Task: estimate the ML-r²SCAN result for La6Zn4Bi5Pt6Rh3 (Ibam).
Answer: v_l 3.58 km s⁻¹

Q: What does ML-r²SCAN+rVV10 give for K₆Ba₂Cr₅Te₁₁ (C2/m)?
A: The v_l is 3.09 km s⁻¹.

Task: estimate the ML-r²SCAN+rVV10 result for Ac₂H₁₀N₂O₆P₂Zn₂ (P2₁/c).
Answer: v_l 3.92 km s⁻¹

Task: estimate the ML-r²SCAN result for Ca3LaAl8 (P-62m).
Answer: v_l 6.27 km s⁻¹

Task: estimate the ML-r²SCAN result for TiRhIn (P4/mmm).
Answer: v_l 5.11 km s⁻¹

Q: What does ML-r²SCAN+U give for Ca₂NiTe₂As₂I₂O₁₀ (R3̄m)?
A: The v_l is 4.09 km s⁻¹.

Task: estimate the ML-r²SCAN+rVV10 result for Mg₃PTe (P2₁/m).
Answer: v_l 4.65 km s⁻¹

Q: What does ML-r²SCAN+rVV10 give for Sc2TiAs3 (I4/mmm)?
A: The v_l is 6.08 km s⁻¹.

Task: estimate the ML-r²SCAN result for Nd₇ZnCr₇HgSe₂₃ (P1̄).
Answer: v_l 4.07 km s⁻¹

Q: What does ML-r²SCAN give for SiNi₄Cu₃ (P4/mmm)?
A: The v_l is 5.84 km s⁻¹.

Task: estimate the ML-r²SCAN result for PdSn₂ (C2/c).
Answer: v_l 3.79 km s⁻¹

Q: What does ML-r²SCAN give for Hf₁₁Ti₂Zn₄Ge₂N₁₀ (R3̄m)?
A: The v_l is 5.47 km s⁻¹.

Task: estimate the ML-r²SCAN result for InNbF₆ (R3̄).
Answer: v_l 2.07 km s⁻¹

Task: estimate the ML-r²SCAN result for nitrogen(III) fluoride (Pa3̄).
Answer: v_l 2.81 km s⁻¹

Task: estimate the ML-r²SCAN result for Ca2LaO3 (Immm).
Answer: v_l 6.60 km s⁻¹

Q: What does ML-r²SCAN give for MnPtZn₄ (P2₁/m)?
A: The v_l is 4.20 km s⁻¹.